Task: estimate the ML-DFT (r2SCAN) result for monoclinic vanadium cobalt germanide V<sub>2</sub>CoGe in P2<sub>1</sub>/m.
Answer: N(E<sub>F</sub>) 0.700 per eV per atom

Q: What does ML-DFT (r2SCAN) give for orthorhombic aluminum gallium copper silicide Al<sub>45</sub>Ga<sub>4</sub>Cu<sub>6</sub>Si<sub>2</sub> in Pmmn?
A: The N(E<sub>F</sub>) is 0.322 per eV per atom.

Q: What does ML-DFT (r2SCAN) give for Ba2Ag2Ga in C2/m?
A: The N(E<sub>F</sub>) is 0.709 per eV per atom.

Task: estimate the ML-DFT (r2SCAN) result for rhombohedral ScZrRh<sub>2</sub>Sn<sub>2</sub> intermetallic in R3m.
Answer: N(E<sub>F</sub>) 0.74 per eV per atom

Q: What does ML-DFT (r2SCAN) give for hexagonal Ca<sub>2</sub>LaYTi<sub>2</sub>Zn<sub>2</sub> in P6<sub>3</sub>/mmc?
A: The N(E<sub>F</sub>) is 0.629 per eV per atom.

Q: What does ML-DFT (r2SCAN) give for cubic beryllium iridium oxide Be<sub>4</sub>Ir<sub>6</sub>O<sub>19</sub> in I23?
A: The N(E<sub>F</sub>) is 0.249 per eV per atom.

Task: estimate the ML-DFT (r2SCAN) result for tetragonal VWIr<sub>2</sub> intermetallic in P4/mmm.
Answer: N(E<sub>F</sub>) 0.74 per eV per atom

Task: estimate the ML-DFT (r2SCAN) result for tetragonal ScMgZrAg intermetallic in P4mm.
Answer: N(E<sub>F</sub>) 0.85 per eV per atom

Q: What does ML-DFT (r2SCAN) give for orthorhombic Zr<sub>2</sub>Ga<sub>5</sub>Ni<sub>5</sub>Ag intermetallic in Cmmm?
A: The N(E<sub>F</sub>) is 0.499 per eV per atom.

Q: What does ML-DFT (r2SCAN) give for orthorhombic barium tantalum telluride Ba<sub>5</sub>Ta<sub>8</sub>Te<sub>9</sub> in Cmmm?
A: The N(E<sub>F</sub>) is 0.303 per eV per atom.

Task: estimate the ML-DFT (r2SCAN) result for rhombohedral Y<sub>2</sub>MoAl<sub>3</sub> intermetallic in R-3m.
Answer: N(E<sub>F</sub>) 0.602 per eV per atom

Task: estimate the ML-DFT (r2SCAN) result for cubic lithium platinum boride Li<sub>2</sub>Pt<sub>6</sub>B in Fm-3m.
Answer: N(E<sub>F</sub>) 0.629 per eV per atom